ML-r2SCAN+D3 predicts that amorphous germanium-sulfur (57 at.% Ge and 43 at.% S) (remark: a learned potential made the glass) has a predicted gap without tail states of 1.44 eV.
ML-HSE06 hybrid DFT predicts that Co_{V} in Cu₆NbVTe₈ (space group P4̄2m) (remark: further charges may be stable) has a (0/−) acceptor level above the valence band of 0.22 eV.
ML-r2SCAN meta-GGA gives MoAl on amorphous SiO2 (remark: a learned potential made the glass; this method failed a lab check) an eWF of 4.01 eV.
ML-r2SCAN meta-GGA gives Ca3Al2P4 (space group Pnnm) a formation energy from the elements of -1.18 eV per atom.
ML-r2SCAN+rVV10 with HSE06 band edges gives ML Sb₂Te₃ contacted by Zn(101̄0) (remark: this method failed a lab check) an E_c − E_F at the interface of -0.15 eV.
ML-r2SCAN meta-GGA gives amorphous zirconium-molybdenum-nickel (51 at.% Zr, 39 at.% Mo and 10 at.% Ni) (remark: a learned potential made the glass; the modulus is about 15% above a fully relaxed glass's) a Young's modulus (Y) of 88 GPa.
an ML model of a learned potential predicts that amorphous La₂₁.₈Si₁₅.₂O₆₃ has a density of 4.95 g cm⁻³.
ML-r2SCAN+rVV10 with HSE06 band edges predicts that β-SiB₃(110) on orthorhombic ThS₂(100) has a VBO (film relative to the substrate) of 0.56 eV.
ML-r2SCAN+rVV10 predicts that Cs₉CdHg₂Br₁₅ (space group Pnma) has a m_h of 9.7 m0.
ML-r2SCAN meta-GGA gives Pb3Ru3O10 (space group Imm2) a modulus of rigidity of 80 GPa.
ML-r2SCAN meta-GGA predicts that the (213̄0) facet of LiTaSeS (space group P6₃mc) has an ionisation energy of 3.92 eV.
ML-r2SCAN+rVV10 with HSE06 band edges gives I4/mmm Mn2Au(001) on R-3 ZnGeO3(0001), fit 2 (remark: this method failed a lab check) an E_c − E_F at the interface of 0.36 eV.